Estimates, from a fitted model

Columns: ML-estimated bandgap [eV]; ML-estimated formation energy [eV per atom]; ML-estimated total thermal conductivity [W/(m K)]; ML-estimated highest zone-centre phonon frequency [cm^-1]; ML-estimated hardness H [gigapascals]
GdAsH2O5 (P21) | 5.46 -2.11 1.9 2100 4.10
Cs12 O4 Si1 Sn8 | 0.94 -0.83 0.63 400 1.30
Mo0.97Ta0.03Se2 (P6_3/mmc) | 1.44 -0.80 26 350 3.72
Bi1.3Sb0.7YO4Cl (P4/mmm) | 2.22 -2.20 1.6 580 3.38
CaCu3Ti3.68Ge0.32O12 | 1.69 -2.55 3.1 770 10.5
Ga0.54Sb1.46Se0.15 | 0.59 -0.19 2.2 220 3.11
Cs4Sn0.98Ta0.02Pb3I12 | 1.45 -1.06 0.25 120 0.451
S0.92O0.08I2 | 1.84 0.00 0.9 490 0.71